Q: What does ML-r2SCAN meta-GGA give for V(N)^0 in CePu2PN5 (I4/mcm, tetragonal) (N-rich)?
A: The formation enthalpy is 2.2 eV.

Q: What does ML-r2SCAN+D3 give for amorphous As–Sb–Se–S (30 at.% As, 12 at.% Sb, 54 at.% Se and 4 at.% S) (remark: a learned potential made the glass)?
A: The estimated gap without tail states is 1.6 eV.

Task: estimate the ML-r2SCAN+rVV10 with HSE06 band edges result for Fe(Al) in CdAlAsSe (R3m, rhombohedral) (remark: further charges may be stable).
Answer: (0/-) CTL above the VBM 1.3 eV

Q: What does ML-HSE06 hybrid DFT give for H(i) in Ca3Mg2Fe(CO3)6 (P-1, triclinic) (remark: further charges may be stable)?
A: The (+/0) CTL above the VBM is 2.3 eV.

Q: What does ML-r2SCAN+rVV10 with HSE06 band edges give for trigonal La2O3 (0001) covered by TiSi2 (111) [Fddd] (remark: this method failed a lab check)?
A: The Φ_Bn is 1.9 eV.

Q: What does ML-r2SCAN+rVV10 give for a SiV4O12(100) slab (C2, monoclinic)?
A: The IP is 8.7 eV.

Q: What does ML-HSE06 hybrid DFT give for amorphous AlMgTaOx (Al:Mg:Ta = 42:35:23) (remark: a learned potential made the glass)?
A: The estimated E_g including tail states is 5.1 eV.

Q: What does ML-HSE06 hybrid DFT give for RbTiF5 (C2/c)?
A: The estimated energy gap is 6.3 eV.